Q: What does ML-r2SCAN give for a-SiO2/(Ga,Mo)O_x/a-HfO2 (Ga:Mo = 75:25 in the interlayer) (remark: a learned potential made the glass; this method failed a lab check; the HfO2 is largely crystalline)?
A: The threshold shift is 0.09 V.

Q: What does ML-HSE06 give for KLu(N2O4)2·4H2O [I41/a]?
A: The predicted band gap is 5.1 eV.

Q: What does ML-r2SCAN give for Sr2PdSiO6 [Fm-3m]?
A: The static dielectric constant is 27.

Q: What does ML-r2SCAN+rVV10 with HSE06 band edges give for a CuZn(110)/SrO(110) stack?
A: The electron barrier is 1.7 eV.

Q: What does ML-r2SCAN give for KAs2SbO8 [Pnma]?
A: The shear modulus is 28 GPa.

Task: estimate the ML-r2SCAN+rVV10 result for Na3Sc2RhO6 [C2/m].
Answer: shear modulus 74 GPa

Task: estimate the ML-r2SCAN result for Mg2NiH4 [Imm2].
Answer: hole mass 0.8 m_e

Task: estimate the ML-r2SCAN result for a LaYb5AlNiPt3(001) slab [C2/m].
Answer: surface energy 0.9 J/m²